Surrogate-model predictions

Q: What does ML-r2SCAN+rVV10 give for a film of PbTe (100) on Ba₃GeO (010)?
A: The work of separation is 0.68 J/m².

Task: estimate the ML-r2SCAN+rVV10 result for a film of Zr₃Si (110) on cubic ZnS (110) (remark: this method failed a lab check: work of separation).
Answer: work of separation 2.47 J/m²

Task: estimate the ML-r2SCAN+rVV10 result for a film of LiPd (101̄1) on TbAs (100).
Answer: work of separation 1.75 J/m²

Q: What does ML-r2SCAN+rVV10 give for a film of CoPt (001) on PrPt₂ (110)?
A: The work of separation is 4.1 J/m².